Machine-learning estimates, not calculations

With ML-r2SCAN+rVV10, we obtain for Ta(110)/wolframite-structured ZnWO4(010) (remark: this method failed a lab check: a work of adhesion's change between two substrates) a work of separation of 2.17 J m-2.

Calculations on a V6C5(0001)/SrTl(111) stack with ML-r2SCAN+rVV10 yield a work of separation of 2.19 J m-2.

Calculations on Sr(111)/calcium hexaboride-structured LaB6(111) with ML-r2SCAN+rVV10 (remark: this method has passed no lab check, and failed one on pairs that react) yield a work of separation of 1.38 J m-2.

With ML-r2SCAN+rVV10, we obtain for a DyH2(111)/IrGe4(10-11) stack a work of separation of 1.93 J m-2.

Calculations on R-3m RbNdS2(0001) on R-3m GeSb2Te4(0001) with ML-r2SCAN+rVV10 yield a work of separation of 0.3 J m-2.

With ML-r2SCAN+rVV10, we obtain for a LaZn5(0001)/CaMg2N2(0001) stack (remark: this method failed a lab check: work of separation) a work of separation of 1.33 J m-2.

With ML-r2SCAN+rVV10, we obtain for a TmTl(111)/Li2AgSb(110) stack (remark: this method failed a lab check: work of separation) a work of separation of 1.4 J m-2.

With ML-r2SCAN+rVV10, we obtain for a Ge4As2Te7(0001)/ZrCoBi(110) stack a work of separation of 1.26 J m-2.